Predictions of a model fitted to DFT for materials that may not exist (not calculations)

Pd-Y compound Pd₃Y in Pmmn / ML-DFT (r2SCAN) / formation energy E_f calculated with spin–orbit coupling (SOC) -0.9 eV per atom
Eu3SrBi2Cu6O13 in Cm / ML-DFT (r2SCAN) / TD 309 K